## Ca in Im-3m, dilute Fe solute
ML-r²SCAN results
E$_{sol}$ relative to the pure solute element: 1.30 eV

## amorphous As–Te–S (11 at.% As, 20 at.% Te and 69 at.% S)
ML-r²SCAN results
remark: a learned potential made the glass
static dielectric constant: 10.7